About these data: all values are estimated by a machine-learned model of the named method and are neither calculated nor measured. Some random noise has been added.

In this work, the binding energy (positive if they attract) (between neutral defects) for the Ga_Si–Sb_O pair in hafnon (HfO₄Si) at the ML-predicted DFT-HSE06 level is 2.9 eV.
What does ML-predicted DFT-HSE06 give for the pairing energy (positive means attraction) for neutral pair from neutral constituents of the Moᵢ–Cᵢ pair in wurtzite beryllium oxide? 5.3 eV.
Result for the complex formed when one Nb atom in an interstitial position joins the vacancy-centred SV cluster in germanium, ML-predicted DFT-HSE06 level, sequential binding energy (energy with which the preformed neutral cluster holds one further neutral interstitial): 2.8 eV.
In the case of Ga occupying one Ge site where Sc3Si5 meets Ge(001) (remark: an idealized interface), the energy of segregation (dopant at the optimal interface site minus dopant in the semiconductor) from ML-predicted DFT-r2SCAN is -1.1 eV.
In the case of an interstitial B atom in the interfacial region of CaGe (CrB type)/Ge(001) (remark: an idealized interface), the segregation energy (energy change on moving the dopant from inside the semiconductor to its most stable interface site) from ML-predicted DFT-r2SCAN is -2.1 eV.
At the ML-predicted DFT-HSE06 level, the binding energy (positive if they attract) (between neutral defects) for interstitial Cr next to interstitial vanadium in diamond-cubic Ge (Fd-3m) is 1.9 eV.
